Calculated results with some random noise added

Compound & System & Theory & Remark & Binding energy for all-neutral constituents [eV] \\
\hline
beta-Si3N4 & nearest-neighbour configuration of a single Al atom replacing Si and one O atom in place of a host N atom & approximate HSE06 & the host may rearrange around O_N(0) & 4.86 \\